Q: What does ML-r2SCAN with HSE06's shift give for amorphous Nb78Al22 oxide (remark: a learned potential made the glass; this method failed a lab check)?
A: The predicted optical band gap E_g from the Tauc plot is 4.24 eV.

Q: What does ML-r2SCAN with HSE06's shift give for amorphous Zr54Mg24B22 oxynitride with 22% N (remark: a learned potential made the glass; this method failed a lab check)?
A: The predicted optical band gap E_g from the Tauc plot is 3.91 eV.

Q: What does ML-r2SCAN with HSE06's shift give for amorphous Si52Zn30Sc18 oxide (remark: a learned potential made the glass; this method failed a lab check)?
A: The predicted optical band gap E_g from the Tauc plot is 5.34 eV.

Task: estimate the ML-r2SCAN with HSE06's shift result for (SiO2)0.592(B2O3)0.254(Na2O)0.155 glass (remark: a learned potential made the glass; this method failed a lab check).
Answer: predicted optical band gap E_g from the Tauc plot 6.83 eV

Task: estimate the ML-r2SCAN with HSE06's shift result for amorphous Ga33Ge6In40Te21 (remark: a learned potential made the glass; this method failed a lab check).
Answer: predicted optical band gap E_g from the Tauc plot 0.37 eV

Task: estimate the ML-r2SCAN with HSE06's shift result for amorphous Ge78Zn22 oxide (remark: a learned potential made the glass; this method failed a lab check).
Answer: predicted optical band gap E_g from the Tauc plot 3.96 eV

Task: estimate the ML-r2SCAN with HSE06's shift result for Si0.87Sr0.13O1.075N0.53 glass (remark: a learned potential made the glass; this method failed a lab check).
Answer: predicted optical band gap E_g from the Tauc plot 5.34 eV

Q: What does ML-r2SCAN with HSE06's shift give for amorphous Ge51Sb37Se12 (remark: a learned potential made the glass; this method failed a lab check)?
A: The predicted optical band gap E_g from the Tauc plot is 0.27 eV.

Q: What does ML-r2SCAN with HSE06's shift give for (Al2O3)0.389(SiO2)0.542(GeO2)0.069 glass (remark: a learned potential made the glass; this method failed a lab check)?
A: The predicted optical band gap E_g from the Tauc plot is 5.58 eV.

Task: estimate the ML-r2SCAN with HSE06's shift result for (Ga2O3)0.46(SnO2)0.482(ZnO)0.058 glass (remark: a learned potential made the glass; this method failed a lab check).
Answer: predicted optical band gap E_g from the Tauc plot 2.71 eV

Q: What does ML-r2SCAN with HSE06's shift give for La0.84Sr0.16O0.77N0.433 glass (remark: a learned potential made the glass; this method failed a lab check)?
A: The predicted optical band gap E_g from the Tauc plot is 2.69 eV.

Q: What does ML-r2SCAN with HSE06's shift give for (Al2O3)0.331(SiO2)0.406(B2O3)0.173(ZnO)0.09 glass (remark: a learned potential made the glass; this method failed a lab check)?
A: The predicted optical band gap E_g from the Tauc plot is 5.89 eV.

Task: estimate the ML-r2SCAN with HSE06's shift result for Si2As16Te41Se41 glass (at.%) (remark: a learned potential made the glass; this method failed a lab check).
Answer: predicted optical band gap E_g from the Tauc plot 0.86 eV

Task: estimate the ML-r2SCAN with HSE06's shift result for (SiO2)0.889(Bi2O3)0.111 glass (remark: a learned potential made the glass; this method failed a lab check).
Answer: predicted optical band gap E_g from the Tauc plot 4.90 eV

Q: What does ML-r2SCAN with HSE06's shift give for La0.52Si0.34Nb0.14O1.431N0.253 glass (remark: a learned potential made the glass; this method failed a lab check)?
A: The predicted optical band gap E_g from the Tauc plot is 4.02 eV.

Task: estimate the ML-r2SCAN with HSE06's shift result for (TiO2)0.722(Nb2O5)0.142(ZrO2)0.095(La2O3)0.041 glass (remark: a learned potential made the glass; this method failed a lab check).
Answer: predicted optical band gap E_g from the Tauc plot 4.11 eV

Task: estimate the ML-r2SCAN with HSE06's shift result for Si0.69B0.31O1.319N0.351 glass (remark: a learned potential made the glass; this method failed a lab check).
Answer: predicted optical band gap E_g from the Tauc plot 5.74 eV

Task: estimate the ML-r2SCAN with HSE06's shift result for (Al2O3)0.604(B2O3)0.283(SiO2)0.113 glass (remark: a learned potential made the glass; this method failed a lab check).
Answer: predicted optical band gap E_g from the Tauc plot 6.30 eV

Q: What does ML-r2SCAN with HSE06's shift give for Sn26Sb45Se29 glass (at.%) (remark: a learned potential made the glass; this method failed a lab check)?
A: The predicted optical band gap E_g from the Tauc plot is 0.30 eV.

Task: estimate the ML-r2SCAN with HSE06's shift result for (HfO2)0.6(SrO)0.4 glass (remark: a learned potential made the glass; this method failed a lab check).
Answer: predicted optical band gap E_g from the Tauc plot 5.44 eV

Task: estimate the ML-r2SCAN with HSE06's shift result for (Sc2O3)0.361(B2O3)0.278(Al2O3)0.213(HfO2)0.148 glass (remark: a learned potential made the glass; this method failed a lab check).
Answer: predicted optical band gap E_g from the Tauc plot 5.80 eV

Q: What does ML-r2SCAN with HSE06's shift give for (GeO2)0.718(Al2O3)0.282 glass (remark: a learned potential made the glass; this method failed a lab check)?
A: The predicted optical band gap E_g from the Tauc plot is 4.48 eV.

Task: estimate the ML-r2SCAN with HSE06's shift result for Al0.77Y0.23O0.863N0.425 glass (remark: a learned potential made the glass; this method failed a lab check).
Answer: predicted optical band gap E_g from the Tauc plot 4.39 eV

Task: estimate the ML-r2SCAN with HSE06's shift result for Mg17Sb46Te37 glass (at.%) (remark: a learned potential made the glass; this method failed a lab check).
Answer: predicted optical band gap E_g from the Tauc plot 0.69 eV

Task: estimate the ML-r2SCAN with HSE06's shift result for (SiO2)0.718(Na2O)0.244(B2O3)0.038 glass (remark: a learned potential made the glass; this method failed a lab check).
Answer: predicted optical band gap E_g from the Tauc plot 5.79 eV

Q: What does ML-r2SCAN with HSE06's shift give for (Ta2O5)0.25(HfO2)0.412(GeO2)0.187(ZrO2)0.15 glass (remark: a learned potential made the glass; this method failed a lab check)?
A: The predicted optical band gap E_g from the Tauc plot is 4.92 eV.

Q: What does ML-r2SCAN with HSE06's shift give for (Ta2O5)0.754(TiO2)0.123(GeO2)0.123 glass (remark: a learned potential made the glass; this method failed a lab check)?
A: The predicted optical band gap E_g from the Tauc plot is 4.60 eV.

Task: estimate the ML-r2SCAN with HSE06's shift result for Ga20Te59Se21 glass (at.%) (remark: a learned potential made the glass; this method failed a lab check).
Answer: predicted optical band gap E_g from the Tauc plot 0.70 eV

Task: estimate the ML-r2SCAN with HSE06's shift result for (Al2O3)0.42(MgO)0.473(B2O3)0.107 glass (remark: a learned potential made the glass; this method failed a lab check).
Answer: predicted optical band gap E_g from the Tauc plot 5.36 eV

Task: estimate the ML-r2SCAN with HSE06's shift result for Ge40As20S40 glass (at.%) (remark: a learned potential made the glass; this method failed a lab check).
Answer: predicted optical band gap E_g from the Tauc plot 1.01 eV

Task: estimate the ML-r2SCAN with HSE06's shift result for Ge20Sb5Te68Se7 glass (at.%) (remark: a learned potential made the glass; this method failed a lab check).
Answer: predicted optical band gap E_g from the Tauc plot 0.63 eV

Q: What does ML-r2SCAN with HSE06's shift give for (Ta2O5)0.613(HfO2)0.387 glass (remark: a learned potential made the glass; this method failed a lab check)?
A: The predicted optical band gap E_g from the Tauc plot is 4.72 eV.